Within ML-r²SCAN, an isolated Ir solute atom in β-tungsten is found to have an enthalpy of dissolution of the solute from its elemental form of -0.27 eV.

Within ML-r²SCAN, an isolated Ru solute atom in gold is found to have an enthalpy of dissolution of the solute from its elemental form of 1.41 eV.

Within ML-r²SCAN, a dilute Zr solute in Pd in Fm-3m is found to have an enthalpy of dissolution of the solute from its elemental form of -3.67 eV.

A dilute Y solute in Zr in P6/mmm was studied in ML-r²SCAN, where its enthalpy of dissolution of the solute from its elemental form equals 0.31 eV.